high-temperature BaSiO₃, Sn_Si
functional: an ML model of the study of a defect (r2SCAN, against HSE06's band edges)
remark: further charges may be stable
ΔEf of the defect at midgap under optimal growth conditions for its formation: 1.5 eV

Sr₀.₅Ca₀.₅Zr₀.₇₅Sn₀.₂₅O₃/AgNbO₃ interface on LaAl₀.₇₅Y₀.₂₅O₃(001)
functional: an ML model of a dielectric-dependent hybrid + SOC
remark: this method failed a lab check
conduction-band offset (AgNbO₃ minus Sr₀.₅Ca₀.₅Zr₀.₇₅Sn₀.₂₅O₃): -2.8 eV